Estimates, from a fitted model

# ML-estimated electron affinity E_A [eV]; ML-estimated bulk modulus [GPa]
Zn1.31Sn0.69N2 (P6_3mc) = 4.3 141
BaO0.1Br0.9I = 1.6 25.2
Nd3YS6 = 4.6 79
K2LiSb = 1.8 16.8
Zn0.7Sn1.3O2 = 3.2 37.3
K3InSbAs = 2.0 19.6
FCu = 4.5 62
CeY4S8 = 4.1 77
Ce3N4 = 2.2 132
InH5CTi3N2 = 3.1 91
phosphorus pentaiodide = 4.2 8.5
Ag4ErC2O2Br3 = 3.7 34.2
SmH6COCl3 = 2.3 18.8
CH6NSiBr3 = 2.4 9.5
InH6C2SeCl3 = 3.2 9.6
NbAlS3.28Se0.72 = 4.6 32.3